Estimates for ideal, clean interfaces

Q: What does ML-predicted r2SCAN+rVV10 give for I4/mmm SrO2(001) on Ibam Ba2ZnBi2(010)?
A: The work of separation is 0.52 J/m².

Task: estimate the ML-predicted r2SCAN+rVV10 result for Im-3m Ta(110) on I41md NbP(103).
Answer: work of separation 4.46 J/m²

Task: estimate the ML-predicted r2SCAN+rVV10 result for Ta2Se3(10-1) (P2_1/m) deposited on Rh2P(111) (Fm-3m).
Answer: work of separation 1.07 J/m²

Task: estimate the ML-predicted r2SCAN+rVV10 result for Pm-3m FeNi3(110) on P4/mbm RbAlF4(001) (remark: this method failed a lab check: work of separation).
Answer: work of separation 0.13 J/m²

Q: What does ML-predicted r2SCAN+rVV10 give for Ni3P(110) (I-4) deposited on PtCoO2(0001) (R-3m)?
A: The work of separation is 4.4 J/m².

Q: What does ML-predicted r2SCAN+rVV10 give for Rb2PtC2(10-10) (P-3m1) deposited on BaO2(001) (I4/mmm)?
A: The work of separation is 0.3 J/m².

Task: estimate the ML-predicted r2SCAN+rVV10 result for MgAu(110) (Pm-3m) deposited on Cu(110) (Fm-3m).
Answer: work of separation 2.68 J/m²

Q: What does ML-predicted r2SCAN+rVV10 give for P213 CoSi(100) on Fm-3m GeTe(100) (remark: this method failed a lab check: work of separation)?
A: The work of separation is 1.73 J/m².

Q: What does ML-predicted r2SCAN+rVV10 give for Y5Ge3(10-10) (P6_3/mcm) deposited on SnSe(010) (Cmcm) (remark: this method failed a lab check: work of separation)?
A: The work of separation is 1.76 J/m².

Q: What does ML-predicted r2SCAN+rVV10 give for P4/nmm AgLaOS(001) on P42/m PdS(001)?
A: The work of separation is 1.52 J/m².

Q: What does ML-predicted r2SCAN+rVV10 give for P63/mmc CuS(0001) on Pmn21 Cu3PSe4(010) (remark: this method failed a lab check: work of separation)?
A: The work of separation is 0.76 J/m².

Task: estimate the ML-predicted r2SCAN+rVV10 result for Y2C(10-14) (R-3m) deposited on LaOBr(001) (P4/nmm) (remark: this method failed a lab check: work of separation).
Answer: work of separation 0.51 J/m²